Wherever a method is named below, the value is a machine-learned estimate of what it would give, not a calculation or measurement. Some random noise has been added.

At the estimated HSE level, the total binding energy for the vacancy-centred Te4V cluster in diamond cubic Si (No. 227) (remark: all defects neutral) is about 11.2 eV.
In the case of P on Si's site next to interstitial Na in zinc-blende SiGe (F-43m, an ordered alloy), the binding energy (positive if they attract) (between neutral defects) from estimated HSE is about 0.12 eV.
We report the estimated HSE interstitial-to-cluster binding energy for a complex of one vacancy and two S on adjoining lattice sites in diamond-cubic germanium (Fd-3m, no. 227) with an extra Pt atom between lattice sites attached (remark: all defects neutral) as 2.4 eV.
The estimated HSE number for the binding energy (positive if they attract) (between neutral defects) of Pd on Ge's site next to interstitial Al in diamond-cubic Ge (Fd-3m) is 3.0 eV.
With the estimated HSE functional, the binding energy (positive if they attract) (between neutral defects) for a substitutional Y dopant adjacent to a substitutional Ru dopant (Y<sub>Si</sub>–Ru<sub>Si</sub>) in Si-I works out to 1.9 eV.
Evaluating the interstitial binding energy (relative to the existing neutral cluster and a distant neutral interstitial, positive if bound) for the S interstitial trapped by a monovacancy with three B substituted in its first shell in Ge with estimated HSE gives 4.53 eV.
Question: For an interstitial Li atom trapped by the vacancy-dopant cluster SnV in α-Ge (remark: all defects neutral), what is the incremental interstitial binding energy in estimated HSE? Answer: 1.06 eV.
Within the estimated HSE approximation, the interstitial-to-cluster binding energy for an extra Pt atom between lattice sites held at the vacancy-dopant cluster Te3V in Si (elemental silicon) (remark: all defects neutral) takes the value 1.50 eV.
The predicted association energy (> 0 is attractive) for neutral defects for a W_i-Pd_Ge pair in zinc-blende SiGe (F-43m, ordered alloy), using estimated HSE, is 1.7 eV.
If you need the binding energy for neutral defects (positive if bound) for Ag incorporated on the Ge sublattice neighboring an interstitial Hf atom in zinc-blende Si0.5Ge0.5 (ordered alloy structure), estimated HSE gives 2.33 eV.
The estimated HSE neutral-interstitial binding energy for the complex formed when Mo at an interstitial site joins a vacancy with two Al on neighbouring lattice sites in Si (silicon) is 2.9 eV.
Within estimated HSE, the E$_{b}$ (neutral pair from neutral constituents, positive means attraction) for the Fe$_{Ge}$-Pt$_{Ge}$ associate in α-Ge comes to 0.13 eV.
